Approximate values from a learned model for known or invented materials (not simulated directly).

We ran ML-DFT (r2SCAN) on Ag5Ge3 in P63/mcm and found that its predicted band gap with SOC is 0.0 eV.